Properties predicted by machine learning

With ML-r2SCAN+rVV10, we obtain for Mg3MnSe4 (I-42m) a formation energy of -1.31 eV/atom.